Machine-learning estimates for possibly hypothetical materials

GaHfF7 (space group Pmna) by ML-DFT-HSE06 -> estimated band-gap energy 8.6 eV